| formula | space group | theory | maximum longitudinal piezoelectric coefficient d33* [pC/N] |
|---|---|---|---|
| monoclinic Fe2Bi4O9 | #5 | ML-r²SCAN | 20.2 |
| rhombohedral Na7SbO6 | #146 | ML-r²SCAN | 6.1 |
| hexagonal rubidium disulfide | #189 | ML-r²SCAN+rVV10 and r²SCAN | 2.5 |
| hexagonal RbBa(CO3)F | #188 | ML-r²SCAN | 1.7 |
| triclinic ordered Hf0.5Ti0.5O2 | #1 | ML-r²SCAN | 6.8 |
| Al2In4Se9 | Cc | ML-r²SCAN | 7.5 |
| orthorhombic Li2B3O4F3 | #19 | ML-r²SCAN | 2.3 |
| rhombohedral PtCr2TiO6 | #146 | ML-r²SCAN+U and HSE06 | 3.3 |
| ScTa3(PO4)6 | R3 | ML-r²SCAN | 1.5 |
| trigonal TlYMo3N8 | #156 | ML-r²SCAN+U and HSE06 | 12.0 |
| Zn3Te2Cl2 | I213 | ML-r²SCAN+rVV10 and r²SCAN | 3.0 |
| tetragonal LiInGa2Ag2Se6 | #122 | ML-r²SCAN+rVV10 and r²SCAN | 4.2 |